Formula; Method; Specific interfacial energy [J/m^2]
HfGa3 on AlP(001); ML-r2SCAN meta-GGA; 0.98
VGe2/Si(001) Schottky contact, with In segregated at the interface; ML-r2SCAN meta-GGA; 1.18
Hf2Si/H-terminated diamond(001) Schottky contact; ML-r2SCAN meta-GGA; 2.34
YS/GaN(0001) Schottky contact; ML-r2SCAN meta-GGA; 0.72
Ti3AlC2/diamond(110) Schottky contact; ML-r2SCAN meta-GGA; 0.96
HfGa3/GaSb(110) Schottky contact; ML-r2SCAN meta-GGA; 1.02
Fe2B/Si(001) Schottky contact, with Pt segregated at the interface; ML-r2SCAN meta-GGA; 1.81
Fe/β-Ga2O3(100) Schottky contact; ML-r2SCAN meta-GGA; 3.57
TiRe/diamond(111) Schottky contact; ML-r2SCAN meta-GGA; 2.82
LaIr2/GaP(001) Schottky contact; ML-r2SCAN meta-GGA; 0.10
Ti3Sb/CdS(0001) Schottky contact; ML-r2SCAN meta-GGA; -0.92
NbGa3/Ga2AsSb(001) Schottky contact; ML-r2SCAN meta-GGA; 1.06
CuGa2/GaN(000-1) Schottky contact; ML-r2SCAN meta-GGA; 1.00
Hf2Au/InP(001) Schottky contact; ML-r2SCAN meta-GGA; -0.15
TiAl3/BeTe(110) Schottky contact; ML-r2SCAN meta-GGA; 1.10
TiN on InP(110); ML-r2SCAN meta-GGA; 1.79